- Nb3V3Sn2Mo4O25 (space group P-1): ML-HSE06 hybrid DFT predicted energy band gap 1.3 eV
- PdTi4 (space group P21/c): ML-r2SCAN meta-GGA free-carrier plasma frequency 2.2 eV
- RaHfV2O8 (space group C2/m): ML-r2SCAN meta-GGA effective mass of a hole (m*_h) 2.8 m₀
- glassy tungsten magnesium titanium oxide (Mg/(W+Mg+Ti) = 0.31, Ti/(W+Mg+Ti) = 0.22): ML-r2SCAN with HSE06's shift (remark: a learned potential made the glass; this method failed a lab check) predicted optical band gap E_g from the Tauc plot 4.2 eV
- glassy hafnium zirconium lanthanum oxide (Hf/(Hf+Zr+La) = 0.42, La/(Hf+Zr+La) = 0.15): ML-r2SCAN+rVV10 (remark: a learned potential made the glass) modulus of elasticity 130 GPa
- SrPdGe3 (space group I4mm): ML-PBEsol+SOC intrinsic resistivity at 300 K 22 μΩ cm
- glassy As–Sb–Te–Se (28 at.% As, 4 at.% Sb, 24 at.% Te and 44 at.% Se): an ML model of a learned potential mass density 4.8 g/cm³
- Li2SrNiH8 (space group P-3m1), (10-10) surface, from the bulk band edges: ML-r2SCAN meta-GGA ionization energy 3.9 eV
- Ho3NSe3 (space group C2/c): ML-r2SCAN meta-GGA formation energy -2.2 eV/atom
- glassy aluminum lanthanum zirconium bismuth oxide (La/(Al+La+Zr+Bi) = 0.14, Zr/(Al+La+Zr+Bi) = 0.13, Bi/(Al+La+Zr+Bi) = 0.12): ML-r2SCAN+rVV10 (remark: a learned potential made the glass) mass density 4.9 g/cm³
- RbLiRuF6 (space group P312): ML-HSE06 hybrid DFT predicted energy band gap 2.5 eV
- Ti3Rh4Zn (space group R-3m): ML-r2SCAN meta-GGA formation energy -0.8 eV/atom
- W2S3 (space group C2/m), (10-1) face: ML-r2SCAN meta-GGA surface energy σ 0.3 J/m^2
- lithium calcium phosphate (LiCaPO4) (space group P63): ML-r2SCAN meta-GGA formation energy -2.9 eV/atom
- Cu12Ca3Ga (space group P4/mmm): ML-r2SCAN meta-GGA formation energy 0.0 eV/atom
- glassy In–La–Se (32 at.% In, 26 at.% La and 42 at.% Se): ML-r2SCAN meta-GGA (remark: a learned potential made the glass) DC dielectric constant 25
- CaTi4PbO10 (space group Pnma), (001) face: ML-r2SCAN meta-GGA ionization energy 5.7 eV
- glassy indium tin zinc germanium oxide (Sn/(In+Sn+Zn+Ge) = 0.14, Zn/(In+Sn+Zn+Ge) = 0.13, Ge/(In+Sn+Zn+Ge) = 0.1): ML-r2SCAN meta-GGA (remark: a learned potential made the glass) DC dielectric constant 15
- TlMnP3S6 (space group P31c), at T = 300 K: ML-r2SCAN meta-GGA isotopically pure κ_ph 0.7 W/(m K)
- Cd2Sn5Te8 (space group R-3m): ML-r2SCAN+D4 predicted energy band gap 0.0 eV
- Ca10Ni3Pd5Rh2 (space group R3m): ML-r2SCAN+rVV10 free-carrier plasma frequency 2.4 eV
- Sr2Pd2Ge (space group Fdd2): ML-r2SCAN meta-GGA formation energy -0.7 eV/atom
- CoPt3Si4 (space group P21/m): ML-r2SCAN meta-GGA (remark: without LO-TO splitting) highest optical phonon frequency at Γ 442 cm-1
- glassy AlTiON (30.6 at.% Al, 9.7 at.% Ti, 49 at.% O and 10.8 at.% N): ML-r2SCAN meta-GGA (remark: a learned potential made the glass) formation energy -2.7 eV/atom